Estimated by a model fitted to DFT

Fm-3m K2SnCl6(111) on R-3m RbNdO2(0001) by ML-estimated r2SCAN+rVV10 => work of separation 0.63 J/m²
Fm-3m Cu(110) on P63/mmc PdTe(0001) by ML-estimated r2SCAN+rVV10 => work of separation 2.83 J/m²
SnO(001) (P4/nmm) on MnO(100) (Fm3̄m) by ML-estimated r2SCAN+rVV10 => work of separation 0.5 J/m²
Fm-3m Ag(100) on P63/mmc Co(0001) by ML-estimated r2SCAN+rVV10 => work of separation 2.66 J/m²
TaS₂(0001) (P6₃/mmc) on Nb₃Se₄(112̄0) (P6₃/m) by ML-estimated r2SCAN+rVV10 => work of separation 0.39 J/m²
Cu(111) on PbO(001) (litharge structure) by ML-estimated r2SCAN+rVV10 (remark: this method failed a lab check: a work of adhesion's change between two substrates) => work of separation 0.77 J/m²
PdHg(101) (P4/mmm) on KCl(100) (Fm3̄m) by ML-estimated r2SCAN+rVV10 (remark: this method failed a lab check: work of separation) => work of separation 0.36 J/m²
NdN(100) (Fm3̄m) on PtP₂(100) (Pa3̄) by ML-estimated r2SCAN+rVV10 => work of separation 1.74 J/m²
Pm-3m NiAl(110) on P6222 NbGe2(10-10) by ML-estimated r2SCAN+rVV10 => work of separation 2.5 J/m²
ScRh₃(110) (Pm3̄m) on PrPt₂(110) (Fd3̄m) by ML-estimated r2SCAN+rVV10 => work of separation 4.26 J/m²
AlGaAs₂(001) (P4̄m2) [zincblende (100)] on CaSe(100) (Fm3̄m) by ML-estimated r2SCAN+rVV10 => work of separation 0.74 J/m²
BiO₂(100) (C2/c) on YTaO₄(001) (P2/c) by ML-estimated r2SCAN+rVV10 => work of separation 0.41 J/m²
VRh₃(111) (Pm3̄m) on TaBO₄(110) (I4₁/amd) by ML-estimated r2SCAN+rVV10 (remark: this method failed a lab check: work of separation) => work of separation 2 J/m²
Sc₂O₂S(0001) (P6₃/mmc) on Ba₂ZnN₂(001) (I4/mmm) by ML-estimated r2SCAN+rVV10 => work of separation 0.69 J/m²
Te(101̄0) (P3₁21) on LuNiSb(110) (F4̄3m) by ML-estimated r2SCAN+rVV10 => work of separation 1.49 J/m²
P-62m CaAgP(0001) on R-3m MgAl2Se4(0001) by ML-estimated r2SCAN+rVV10 => work of separation 0.36 J/m²